| Crystal | Space group | Functional | Total solar absorptance of an opaque surface [%] |
|---|---|---|---|
| Ra3Zr3Al27ZnFe6 | P6/mmm | ML-DFT (r2SCAN) | 43 |